Values estimated by a neural network:

- intermetallic Y3Be2Pd3In (No. 38): ML-r2SCAN T_Debye 258 K
- intermetallic Sc5TiAl4 (No. 123): ML-r2SCAN T_Debye 455 K